# ML estimates

We ran ML-r2SCAN with spin–orbit coupling on Rb$_2$Bi(ClO$_3$)$_5$ [Cc, no. 9] and found that its hole-band spin splitting is 2.6 meV.